monoclinic C₇H₉Cl₂GaN (space group C2/m, monoclinic); ML-r2SCAN+rVV10 shifted to the HSE06 gap; static electronic birefringence 0.206
monoclinic Ag₃Cs₂I₅ (space group C2/m, monoclinic); ML-r2SCAN+rVV10 shifted to the HSE06 gap; static electronic birefringence 0.043
FeIn2NbO7 (space group Imma); ML-r2SCAN+U shifted to the HSE06 gap; static electronic birefringence 0.070
C15H11NO3Si (space group P-1); ML-r2SCAN+rVV10 shifted to the HSE06 gap; static electronic birefringence 0.40
hexagonal BiO₃Y (space group P6₃cm, hexagonal); ML-r2SCAN+U shifted to the HSE06 gap; static electronic birefringence 0.032
orthorhombic AuKMgTe₃ (space group Cmcm, orthorhombic); ML-r2SCAN+rVV10 shifted to the HSE06 gap; static electronic birefringence 1.07
Sr3Ga10SiO20 (space group C2/m); ML-r2SCAN shifted to the HSE06 gap; static electronic birefringence 0.0268
tetragonal UH₂₁C₃₂N₄Cl₉ (space group I-4m2, tetragonal); ML-r2SCAN+rVV10 shifted to the HSE06 gap; static electronic birefringence 0.144
monoclinic C₄H₉Cu₂MoNO₉ (space group C2/m, monoclinic); ML-r2SCAN+U+rVV10 shifted to the HSE06 gap; static electronic birefringence 0.118
monoclinic Br₈Cd₃K₂ (space group C2/m, monoclinic); ML-r2SCAN+rVV10 shifted to the HSE06 gap; static electronic birefringence 0.0143
monoclinic GeSe₃Tb (space group P2₁/c, monoclinic); ML-r2SCAN shifted to the HSE06 gap; static electronic birefringence 0.077
trigonal As₃Br₁₈ClCs₆Li₃ (space group P-3m1, trigonal); ML-r2SCAN+rVV10 shifted to the HSE06 gap; static electronic birefringence 0.049